According to ML-r2SCAN, K4CuIn5Se10 (Cc) has a bulk elastic modulus of 22.3 GPa.

According to ML-r2SCAN, Sc2Hf2SiAs(211) (Imm2) has a work function of 3.59 eV.

At the ML-r2SCAN level, amorphous Si67P23Sr10 oxide (remark: a learned potential made the glass) shows a zero-frequency dielectric constant of 4.85.

At the ML-r2SCAN level, IrOsTi3(001) (P4mm) shows a work function of 3.80 eV.

At the ML-r2SCAN level, InPdMn (P4/mmm) shows a predicted E_gap of 0.00 eV.

According to ML-r2SCAN on a learned potential's paths, In migration by the interstitial mechanism in YAgIn (P-62m) (path: the easiest) has an activation energy for migration of 0.38 eV.

According to an ML model of the study of a defect (r2SCAN, against HSE06's band edges), substitutional nickel on the copper site in Cu2K4Te2S (C2/c) (remark: further charges may be stable) has a ΔH_f of the defect at E_F = E_VBM + E_g/2 in its most favorable growth limit of 0.69 eV.

According to ML-r2SCAN+rVV10 with HSE06 band edges, La2SiO5(100) (X1 oxyorthosilicate type) covered by Au(001) has an n-type Schottky barrier height of 3.62 eV.

According to ML-r2SCAN+rVV10, Si2S(001) (Cmcm) has an ionization energy of 5.16 eV.

At the ML-HSE06 level, MgLi2BSO4F5 (P-1) shows a predicted E_gap of 8.67 eV.

According to ML-r2SCAN+rVV10 with HSE06 band edges, tetragonal SnO(001) on top of trigonal CaCd2P2(0001) has a valence-band offset (film minus the substrate) of -0.23 eV.

According to ML-r2SCAN with hybrid band edges, the amorphous SiO0.44N1.04/GaN interface (remark: a learned potential made the glass; this method failed a lab check) has a conduction-band offset (insulator minus the semiconductor) of 2.63 eV.

According to ML-r2SCAN+rVV10, Al2Ra2BaK2As4 (P63mc) has a formation energy of -0.91 eV/atom.

At the ML-HSE06 + SOC level, the interface of InxGa1−xAs (x = 0.875) with InxAl1−xAs (x = 0.3125) grown on InP(001) (remark: this method failed a lab check) shows a valence-band offset (first layer minus the second layer) of 0.39 eV.

At the ML-r2SCAN+rVV10 level, Sb6O13(132) (Imm2) shows an ionization energy of 6.79 eV.

According to ML-r2SCAN+rVV10, ZrN(001) (rock salt type) covered by Ni(111) (remark: this method failed a lab check) has a work of separation (WoS) of 3.22 J/m².

According to ML-r2SCAN+rVV10, amorphous As4Ge6Te48S42 (remark: a learned potential made the glass) has a formation energy per atom of 0.04 eV/atom.

According to ML-r2SCAN+U+rVV10, CrBiCl6 (C2) has a formation energy of -1.25 eV/atom.

At the ML-r2SCAN+rVV10 level, amorphous TiHfOx (Ti:Hf = 83:17) (remark: a learned potential made the glass) shows an E of 129 GPa.

According to ML-r2SCAN+rVV10, the tetragonal YSi2(001)/cubic Ge(111) interface (remark: this method failed a lab check) has a work of interfacial separation of 1.83 J/m².

At the ML-HSE06 level, TaK3O4 (P2/c) shows a predicted E_gap of 5.50 eV.

At the ML-r2SCAN+rVV10 level, amorphous B0.71Y0.29Ox (remark: a learned potential made the glass) shows an E of 74 GPa.

According to ML-r2SCAN+U and HSE06, CsZnVP6O18 (P1) has a static dielectric constant ε_0 of 6.10.

At the ML-r2SCAN level, BiSbO2S(100) (P21) shows an ionization energy of 5.56 eV.